Estimates for ideal, clean interfaces

{"formula": "ZnAl₂Se₄(100) (I-4)/BaSrTi₂O₆(110) (I4mm) [perovskite (100)] interface", "xc": "ML-predicted r2SCAN+rVV10", "work of separation [J/m²]": 0.4}
{"formula": "P63/mmc Zn(0001) on I4/mmm Sr4P2O(001)", "xc": "ML-predicted r2SCAN+rVV10", "remark": "this method failed a lab check: work of separation", "work of separation [J/m²]": 1.1}
{"formula": "ScPd₃(110) (Pm-3m)/W(100) (Im-3m) interface", "xc": "ML-predicted r2SCAN+rVV10", "work of separation [J/m²]": 4.6}
{"formula": "P63mc MgTe(10-10) on P-3m1 ZrSe2(0001)", "xc": "ML-predicted r2SCAN+rVV10", "work of separation [J/m²]": 0.3}
{"formula": "Cr₃C₂(001) (Pnma)/HfMo₂(100) (Fd-3m) interface", "xc": "ML-predicted r2SCAN+rVV10", "work of separation [J/m²]": 5.5}
{"formula": "Pm-3m NbRh3(111) on Fd-3m LuRh2(111)", "xc": "ML-predicted r2SCAN+rVV10", "work of separation [J/m²]": 4.5}
{"formula": "film of Ir(111) on rock salt-structured TiC(110)", "xc": "ML-predicted r2SCAN+rVV10", "remark": "this method has passed no lab check, and failed one on pairs that react", "work of separation [J/m²]": 5.1}
{"formula": "Pnma ZrGe(110) on Pm-3m Ba3SnO(100)", "xc": "ML-predicted r2SCAN+rVV10", "work of separation [J/m²]": 1.6}
{"formula": "Pt₂B(10-10) (P6₃/mmc)/SrAu₂O₄(110) (I4₁/a) interface", "xc": "ML-predicted r2SCAN+rVV10", "remark": "this method failed a lab check: work of separation", "work of separation [J/m²]": 3}
{"formula": "Nb₃S₄(11-20) (P6₃/m)/CdF₂(111) (Fm-3m) interface", "xc": "ML-predicted r2SCAN+rVV10", "remark": "this method failed a lab check: work of separation", "work of separation [J/m²]": 1.1}
{"formula": "C2/m NbAs2(001) on P21 Te2O5(001)", "xc": "ML-predicted r2SCAN+rVV10", "remark": "this method failed a lab check: work of separation", "work of separation [J/m²]": 2}
{"formula": "Ba₂PbO₄(110) (I4/mmm)/GeO₂(10-10) (P3₁21) interface", "xc": "ML-predicted r2SCAN+rVV10", "work of separation [J/m²]": 2.2}
{"formula": "Cu₃Au(100) (Pm-3m)/YSe(100) (Fm-3m) interface", "xc": "ML-predicted r2SCAN+rVV10", "work of separation [J/m²]": 1.7}
{"formula": "I4/mcm Fe2B(211) on Fm-3m ScSb(100)", "xc": "ML-predicted r2SCAN+rVV10", "work of separation [J/m²]": 2}
{"formula": "I-4 ZnGa2Te4(100) on I-42d CdSnAs2(100)", "xc": "ML-predicted r2SCAN+rVV10", "work of separation [J/m²]": 1.1}
{"formula": "V₃B₂(110) (P4/mbm)/MgPd(100) (Pm-3m) interface", "xc": "ML-predicted r2SCAN+rVV10", "work of separation [J/m²]": 4.1}
{"formula": "WC(10-11) (P-6m2)/SrTl(110) (Pm-3m) interface", "xc": "ML-predicted r2SCAN+rVV10", "work of separation [J/m²]": 2.1}
{"formula": "ScGe₂(021) (Cmcm)/NbC(100) (Fm-3m) interface", "xc": "ML-predicted r2SCAN+rVV10", "work of separation [J/m²]": 1.6}
{"formula": "ZrPtGe(100) (Pnma)/YMg(110) (Pm-3m) interface", "xc": "ML-predicted r2SCAN+rVV10", "work of separation [J/m²]": 2.9}
{"formula": "Pm-3m TbHg(111) on C2/c ZnSiO3(100)", "xc": "ML-predicted r2SCAN+rVV10", "remark": "this method failed a lab check: work of separation", "work of separation [J/m²]": 2.8}
{"formula": "film of K(110) on Pd-ended delafossite-structured PdCoO₂(0001)", "xc": "ML-predicted r2SCAN+rVV10", "remark": "this method has passed no lab check, and failed one on pairs that react", "work of separation [J/m²]": 1.4}
{"formula": "P63/mmc Pt2B(0001) on P42/mnm CrO2(101)", "xc": "ML-predicted r2SCAN+rVV10", "work of separation [J/m²]": 2}
{"formula": "Y₂BiO₂(101) (I4/mmm)/AuSn(0001) (P6₃/mmc) interface", "xc": "ML-predicted r2SCAN+rVV10", "work of separation [J/m²]": 1.5}
{"formula": "Zn(0001) (P6₃/mmc)/LaSb(100) (Fm-3m) interface", "xc": "ML-predicted r2SCAN+rVV10", "work of separation [J/m²]": 1}
{"formula": "WC(11-20) (P-6m2)/Ge₂ON₂(110) (Cmc2₁) interface", "xc": "ML-predicted r2SCAN+rVV10", "remark": "this method failed a lab check: work of separation", "work of separation [J/m²]": 3.4}
{"formula": "VB₂(10-11) (P6/mmm)/PtTe(0001) (R-3m) interface", "xc": "ML-predicted r2SCAN+rVV10", "work of separation [J/m²]": 1}
{"formula": "Pm-3m ScAl3(111) on P-3m1 Sb2Te(0001)", "xc": "ML-predicted r2SCAN+rVV10", "work of separation [J/m²]": 0.9}
{"formula": "film of Hf(0001) on Ga₂O₃(100) (β-gallia type)", "xc": "ML-predicted r2SCAN+rVV10", "remark": "this method failed a lab check: a work of adhesion's change between two substrates", "work of separation [J/m²]": 2.2}
{"formula": "AgGaSe₂(101) (I-42d)/Ba₂PdF₆(100) (Cmce) interface", "xc": "ML-predicted r2SCAN+rVV10", "work of separation [J/m²]": 0.7}
{"formula": "Ni₂Si(100) (Pnma)/SrBi₂O₄(100) (C2/m) interface", "xc": "ML-predicted r2SCAN+rVV10", "remark": "this method failed a lab check: work of separation", "work of separation [J/m²]": 1}
{"formula": "MgPd(110) (Pm-3m)/MgAl₂O₄(110) (Fd-3m) interface", "xc": "ML-predicted r2SCAN+rVV10", "remark": "this method failed a lab check: work of separation", "work of separation [J/m²]": 1.4}
{"formula": "Rh₂P(111) (Fm-3m)/TbZn(111) (Pm-3m) interface", "xc": "ML-predicted r2SCAN+rVV10", "work of separation [J/m²]": 3.2}